# Values estimated by a neural network for possibly hypothetical materials (not first-principles results)

Calculations on Ag2PtO2 in Immm with ML-r2SCAN+rVV10 yield a ΔHf of -0.32 eV/atom. Calculations on Mn5In(013) surface in P2/m with ML-DFT (r2SCAN) yield a work function φ of 4.19 eV. With ML-r2SCAN+rVV10, we obtain for SrAl2Ge10Te12S2 in P-1 a modulus of elasticity in shear of 15.6 GPa. With ML-r2SCAN+U+rVV10, we obtain for K3PuBr6 in P2_1/c a modulus of elasticity in shear of 6.8 GPa.